ML estimates for materials that may not exist.

ML-DFT (r2SCAN) run on SrZnAsF [P4/nmm] (remark: without LO-TO splitting) finished: highest-frequency Γ mode without LO–TO splitting = 291 cm⁻¹